{"formula": "largely disordered Ca3Au/amorphous SiO2 interface", "xc": "ML-DFT-r2SCAN", "remark": "a learned potential made the glass", "W_sep (unrelaxed) [J m-2]": 3.16}
{"formula": "Cu2MnO4", "sg": "Fddd, #70", "xc": "ML-DFT-HSE06", "estimated energy band gap [eV]": 1.50}